| formula | space group | case | functional | remark | result |
|---|---|---|---|---|---|
| orthorhombic Th₂ZnGa₃ | #69 | (001) face | ML-r2SCAN+rVV10 | - | γ_surf 1.73 J/m2 |
| La (111)/rock salt-structured BaO (001) stack | - | - | ML-r2SCAN+rVV10 with HSE06 band edges | - | Schottky barrier Φn 0.03 eV |
| triclinic C₂₂H₃₀O₄S₂Ge₂ | #2 | - | ML-r2SCAN+rVV10 | - | conduction-band effective mass 5.3 m0 |
| BaHf₀.₇₅Ge₀.₂₅O₃/Ba₀.₅Pb₀.₅HfO₃ heterojunction, strained to LaInO₃ (001) | - | - | an ML model of a dielectric-dependent hybrid + spin-orbit coupling | this method failed a lab check | valence band offset of BaHf₀.₇₅Ge₀.₂₅O₃ with respect to Ba₀.₅Pb₀.₅HfO₃ -0.76 eV |
| NbGe4N7 | F-43m | - | ML-hybrid DFT (HSE06) | - | predicted electronic band gap 2.77 eV |
| hexagonal Ru (10-11) on cubic TiW (100) [bcc (100)] | - | - | ML-r2SCAN+rVV10 | this method failed a lab check | interfacial work of separation 5.61 J/m2 |
| β-Al₀.₇₅In₀.₂₅GaO₃/β-Al₀.₇₅In₀.₅Ga₀.₇₅O₃ heterojunction, strained to β-Al₀.₂₅Ga₁.₇₅O₃ (010) | - | - | an ML model of a dielectric-dependent hybrid + spin-orbit coupling | this method failed a lab check | valence band offset of β-Al₀.₇₅In₀.₂₅GaO₃ with respect to β-Al₀.₇₅In₀.₅Ga₀.₇₅O₃ -0.04 eV |
| a-Al–N–H (39 at.% Al, 41 at.% N and 20 at.% H, 2.744 g/cc) | - | - | ML-r2SCAN+rVV10 | a learned potential made the glass | tensile modulus 286 GPa |